# Machine-learning estimates for known or invented materials (not simulated directly)

| Compound | Space group | Theory | Remark | Estimated minimum direct band gap [eV] |
|---|---|---|---|---|
| In16O19F5 | P1 | ML-hybrid DFT (HSE06) | - | 1.4 |
| MgSc2S4 (magnesium scandium sulfide) | P2/m, No. 10 | ML-hybrid DFT (HSE06) | - | 2.1 |
| Zn3BiN3 | P63/mmc | ML-hybrid DFT (HSE06) | - | 1.5 |
| CrRe2O8 (chromium rhenium oxide) | C2/m, No. 12 | ML-r2SCAN+U | - | 0.5 |
| ordered K0.5Na0.5InTe2 | P4/mcc, No. 124 | ML-r2SCAN+rVV10 | - | 1.4 |
| Se6SiSn4 | Cc, No. 9 | ML-hybrid DFT (HSE06) | - | 1.5 |
| CdZnS2 | R32 | ML-hybrid DFT (HSE06) | - | 2.5 |
| Gd2U4O15 (gadolinium uranium oxide) | P21/c, No. 14 | ML-r2SCAN+U+rVV10 | - | 2.4 |
| C9Ga6MgSi4 | C2/c, No. 15 | ML-HSEsol | - | 2.4 |
| CaGaO6SnV | P-1, No. 2 | ML-r2SCAN+U | - | 1.5 |
| Ba2S2Se2Sn | P21/m, No. 11 | ML-r2SCAN+rVV10 | - | 2.2 |
| Ga3H3P3Sb | Cmc21, No. 36 | ML-HSEsol | - | 2.3 |
| CeF4GdH2 | P-6m2, No. 187 | ML-r2SCAN+rVV10 | - | 0.9 |
| Bi2CoO4 (bismuth cobalt oxide) | Cmce, No. 64 | ML-r2SCAN+U | - | 2.0 |
| Tl4ThS4 (thallium thorium sulfide) | C2/m, No. 12 | ML-r2SCAN+rVV10 | - | 2.0 |
| Li2BaW2O8 (lithium barium tungsten oxide) | C2/c, No. 15 | ML-hybrid DFT (HSE06) | - | 6.4 |
| LiBi2NbO6 (lithium bismuth niobium oxide) | P21/c, No. 14 | ML-DFT (r2SCAN) | - | 3.1 |
| NdIn3(AlO3)4 | R32 | ML-hybrid DFT (HSE06) | 4f levels left out | 5.0 |
| RbGaTi2O6 | C2/c | ML-r2SCAN+rVV10 | - | 4.1 |
| Ag6Cd5Se16Te2Th3Zn4 | P2/m, No. 10 | ML-hybrid DFT (HSE06) | - | 1.4 |
| Ba2CdCoO2S2 | R-3m, No. 166 | ML-DFT (r2SCAN) | - | 1.5 |
| RbLiZnTe2 | Cmme | ML-hybrid DFT (HSE06) | - | 2.7 |
| AgB2CsF8 | R-3, No. 148 | ML-hybrid DFT (HSE06) | - | 6.1 |
| Sr2ZnSi2Sb2S11 | Pnma | ML-DFT (r2SCAN) | - | 2.4 |
| BaHf2F10 (barium hafnium fluoride) | C2/c, No. 15 | ML-DFT (r2SCAN) | - | 7.6 |
| LaGaMoO6 (lanthanum gallium molybdenum oxide) | P21, No. 4 | ML-DFT (r2SCAN) | - | 3.1 |
| CaH3P2O6 | P-1 | ML-hybrid DFT (HSE06) | - | 7.6 |
| Rb3Tl2I5 (rubidium thallium iodide) | C2/m, No. 12 | ML-r2SCAN+rVV10 | - | 3.5 |
| CsO4PZn | P21/c, No. 14 | ML-DFT (r2SCAN) | - | 4.8 |
| Rb2In2S3F2 | P21 | ML-r2SCAN+rVV10 | - | 2.6 |
| ClF2In | C2/m, No. 12 | ML-HSE06+D3 | - | 4.9 |
| SrTaTi2InF13 | P-1 | ML-hybrid DFT (HSE06) | - | 2.1 |